Estimates from a network trained on simulations for known or invented materials (not simulated directly).

ML-r²SCAN predicts that ordered Ta0.25Nb0.75Cr3 (space group Imm2) has a reflectance dip wavelength of 477 nm. ML-r²SCAN predicts that Co3Mg3CuGa2 (space group P-62m) has a reflectance dip wavelength of 479 nm. ML-r²SCAN gives CaTiRh6 (space group P6_3/mmc) a reflectance dip wavelength of 521 nm. ML-r²SCAN gives YMgInAu (space group F-43m) a reflectance dip wavelength of 548 nm. ML-r²SCAN predicts that AgGa2S4 (space group P-42m) has a reflectance dip wavelength of 611 nm. ML-r²SCAN gives ScRu6Ga5 (space group Immm) a reflectance dip wavelength of 584 nm. ML-r²SCAN predicts that Zn12Ni2AgPt (space group P-3m1) has a reflectance dip wavelength of 594 nm. ML-r²SCAN gives CaMgCu2 (space group R-3m) a reflectance dip wavelength of 461 nm.